None of the values below was calculated or measured; each is a machine-learned estimate of what the named method would yield. Some random noise has been added.

The table lists the ML-estimated r2SCAN bulk-to-interface transfer energy (dopant energy at the best interface site minus that in the semiconductor) for Hf5Ge3 on Si(111) with a single As atom replacing Si at the interface (remark: an idealized interface) as -1.0 eV.
The table lists the ML-estimated r2SCAN relaxed separation work (lower of the values for leaving the impurity on the film or on the substrate) for an overlayer of La(001) on GaN(11-20) (wurtzite structure) with 7.9 C atoms per square nanometre at the buried interface (remark: not checked against measurements) as about 1.10 J/m2.
Question: For a single C interstitial at the amorphous Ga2O3/Ge(001) interface (remark: an idealized interface; a learned potential made the glass), what is the minimum segregation energy (interface minus semiconductor interior, at the most favourable site) in ML-estimated r2SCAN? Answer: -1.8 eV.
[ML-estimated r2SCAN] The best-site segregation energy for an interface between Nb and Si(110) containing Ta at an interstitial site (remark: an idealized interface) is -2.33 eV.
Within ML-estimated HSE06, the binding energy (separated minus paired, all defects neutral) for the nearest-neighbour configuration of Ta occupying one Be site and S at a site normally held by O in wurtzite BeO comes to 0.1 eV.
What does ML-estimated HSE06 give for the binding energy (drop in energy from two distant neutral defects to one neutral pair) of a complex of an interstitial O atom and Zr at an interstitial site at nearest-neighbour separation in HfSiO4 (I41/amd)? 6.0 eV.
ML-estimated HSE06 puts the binding energy (neutral pair relative to its separate neutral parts, positive if bound) for a single Fe atom replacing Sn paired with Mn at an interstitial site at nearest-neighbour distance in rutile SnO2 at 3.18 eV.
